Surrogate-model predictions

{"compound": "Cmcm ZrSi2(010) on Fd-3m MgSc2S4(110)", "method": "surrogate r2SCAN+rVV10", "remark": "this method failed a lab check: work of separation", "separation work [J m⁻²]": 1.6}
{"compound": "Pm-3m AuZn(110) on P63/mmc NiSb(10-11)", "method": "surrogate r2SCAN+rVV10", "separation work [J m⁻²]": 2.27}
{"compound": "tetragonal CuPN2(101)/cubic CaS(100) stack", "method": "surrogate r2SCAN+rVV10", "separation work [J m⁻²]": 1.28}
{"compound": "Im-3m W(111) on I4/mmm In(001)", "method": "surrogate r2SCAN+rVV10", "separation work [J m⁻²]": 2.93}
{"compound": "I41/amd Sn(100) on I4/mcm Mo2B(211)", "method": "surrogate r2SCAN+rVV10", "separation work [J m⁻²]": 2.57}
{"compound": "Pnma NiSi(001) on P63/m Nb3Se4(10-10)", "method": "surrogate r2SCAN+rVV10", "separation work [J m⁻²]": 1.89}
{"compound": "P63/mmc NiSb(0001) on P-6m2 MoC(10-10)", "method": "surrogate r2SCAN+rVV10", "separation work [J m⁻²]": 3.91}
{"compound": "Pbam Y4C5(010) on P4/mbm Nb3Si2(100)", "method": "surrogate r2SCAN+rVV10", "separation work [J m⁻²]": 4.81}
{"compound": "cubic PdCu3(100)/TiSi2(021) [Cmcm] stack", "method": "surrogate r2SCAN+rVV10", "separation work [J m⁻²]": 3.38}
{"compound": "hexagonal Y5Si3(0001)/trigonal SrMg2Sb2(0001) stack", "method": "surrogate r2SCAN+rVV10", "remark": "this method failed a lab check: work of separation", "separation work [J m⁻²]": 2.13}
{"compound": "cubic TiN(100)/cubic YIr2(100) stack", "method": "surrogate r2SCAN+rVV10", "separation work [J m⁻²]": 2.12}
{"compound": "Fd-3m LuIr2(111) on Pa-3 PdSb2(111)", "method": "surrogate r2SCAN+rVV10", "separation work [J m⁻²]": 2.92}
{"compound": "Pnma PtSi(011) on I4/mcm TiSb2(101)", "method": "surrogate r2SCAN+rVV10", "separation work [J m⁻²]": 1.65}
{"compound": "monoclinic Pt3Si(11-1)/hexagonal Pd2Si(11-21) stack", "method": "surrogate r2SCAN+rVV10", "separation work [J m⁻²]": 3.17}
{"compound": "Pm-3m PaIr3(110) on R-3c LaCuO3(01-12)", "method": "surrogate r2SCAN+rVV10", "separation work [J m⁻²]": 4.88}
{"compound": "Cu3Au(111)/CeO2(111) (fluorite structure)", "method": "surrogate r2SCAN+rVV10", "remark": "this method failed a lab check: a work of adhesion's change between two substrates", "ideal work of separation (W_sep) [J m⁻²]": 1.05}
{"compound": "tetragonal Ta2Si(112)/hexagonal Na3P(10-10) stack", "method": "surrogate r2SCAN+rVV10", "remark": "this method failed a lab check: work of separation", "separation work [J m⁻²]": 2.01}
{"compound": "rhombohedral Ni3S2(10-11)/rhombohedral B13C2(0001) stack", "method": "surrogate r2SCAN+rVV10", "separation work [J m⁻²]": 2.45}
{"compound": "trigonal MgBe2N2(0001)/trigonal La2O3(0001) stack", "method": "surrogate r2SCAN+rVV10", "separation work [J m⁻²]": 0.94}
{"compound": "Fm-3m Cu(111) on F-43m GaP(110)", "method": "surrogate r2SCAN+rVV10", "remark": "this method failed a lab check: work of separation", "separation work [J m⁻²]": 1.77}
{"compound": "P-6m2 NbN(10-10) on F-43m CdTe(110)", "method": "surrogate r2SCAN+rVV10", "remark": "this method failed a lab check: work of separation", "separation work [J m⁻²]": 0.31}
{"compound": "P63/mmc Tc(10-11) on I-42d CuAlS2(101)", "method": "surrogate r2SCAN+rVV10", "remark": "this method failed a lab check: work of separation", "separation work [J m⁻²]": 2.3}
{"compound": "cubic BaF2(111)/rhombohedral NdAlO3(01-12) stack", "method": "surrogate r2SCAN+rVV10", "separation work [J m⁻²]": 1.05}
{"compound": "tetragonal Sn(100)/rhombohedral CuRhO2(01-12) stack", "method": "surrogate r2SCAN+rVV10", "remark": "this method failed a lab check: work of separation", "separation work [J m⁻²]": 1.97}